# Properties predicted by machine learning for possibly hypothetical materials (not simulated directly)

## SmWO3N (Pn-3m), (310) surface, from the bulk band edges
ML-r2SCAN results
remark: 4f levels left out
valence band maximum below the vacuum level: 6.49 eV

## (112) RbTlCl₂ surface (P4/mmm), from the bulk band edges
ML-r2SCAN+rVV10 results
valence band maximum below the vacuum level: 5.11 eV

## (010) Na₆Pb₆W₂O₂₁ surface (Ima2), from the bulk band edges
ML-r2SCAN+rVV10 results
valence band maximum below the vacuum level: 6.80 eV

## (510) Mg₂PdF₈ surface (C2/m), from the bulk band edges
ML-HSE06 results
valence band maximum below the vacuum level: 10.95 eV

## SrCuF5 (C2/c), (110) surface, from the bulk band edges
ML-r2SCAN results
valence band maximum below the vacuum level: 8.56 eV

## (110) Mg₃MnTe₄ surface (P4̄3m), from the bulk band edges
ML-r2SCAN+rVV10 results
valence band maximum below the vacuum level: 6.03 eV

## (010) Nb₂Ca₂O₇ surface (P1̄), from the bulk band edges
ML-r2SCAN+U results
valence band maximum below the vacuum level: 7.48 eV

## (111̄) ZnGa₂LiO₆ surface (C2/c), from the bulk band edges
ML-r2SCAN+U results
valence band maximum below the vacuum level: 6.90 eV

## Sr2GeO4 (Pnma), (001) surface, from the bulk band edges
ML-HSE06 results
valence band maximum below the vacuum level: 5.67 eV

## (201) BiLiO₃ surface (Pnma), from the bulk band edges
ML-HSE06 results
valence band maximum below the vacuum level: 8.24 eV

## (110) Ca₂(O₂)Br₂ surface (C2/m), from the bulk band edges
ML-r2SCAN results
valence band maximum below the vacuum level: 6.73 eV

## (201̄) BaAlUO₅ surface (C2/c), from the bulk band edges
ML-r2SCAN results
valence band maximum below the vacuum level: 4.54 eV

## (210) SnF₂ surface (P4₂/mnm), from the bulk band edges
ML-HSE06 results
valence band maximum below the vacuum level: 6.02 eV

## (100) ScAlO₃ surface (Pna2₁), from the bulk band edges
ML-HSE06 results
valence band maximum below the vacuum level: 7.83 eV

## (010) Y₂ScN₃ surface (Immm), from the bulk band edges
ML-r2SCAN results
valence band maximum below the vacuum level: 3.35 eV

## (201) K₉Na₆Re₅N₁₅ surface (Pm), from the bulk band edges
ML-r2SCAN results
valence band maximum below the vacuum level: 2.05 eV

## (150) GaAsO₄ surface (Cmcm), from the bulk band edges
ML-r2SCAN results
valence band maximum below the vacuum level: 8.67 eV

## (103) Ba₂SrEr₂O₆ surface (I4/mmm), from the bulk band edges
ML-r2SCAN results
remark: 4f levels left out
valence band maximum below the vacuum level: 3.38 eV

## Ba4GeN4 (P21/c), (011) surface, from the bulk band edges
ML-r2SCAN results
valence band maximum below the vacuum level: 1.87 eV

## (010) Nb₂Pd₃Se₈ surface (Pbam), from the bulk band edges
ML-HSE06 results
valence band maximum below the vacuum level: 5.76 eV

## (113) AgPbSF surface (P4/nmm), from the bulk band edges
ML-r2SCAN results
valence band maximum below the vacuum level: 4.94 eV

## (102) ZnMnS₂ surface (P4̄m2), from the bulk band edges
ML-HSE06 results
valence band maximum below the vacuum level: 6.74 eV

## (101̄) NaNdGeS₄ surface (P2₁), from the bulk band edges
ML-HSE06 results
remark: 4f levels left out
valence band maximum below the vacuum level: 5.98 eV

## (001) Mg₂In₃TiS₈ surface (Pm), from the bulk band edges
ML-HSE06 results
valence band maximum below the vacuum level: 6.04 eV